| crystal | symmetry | case | theory | isotopically pure κph [W/m-K] |
|---|---|---|---|---|
| Al5In15Sb12Te12 | Pbca | at 300 K | ML-r2SCAN | 2.3 |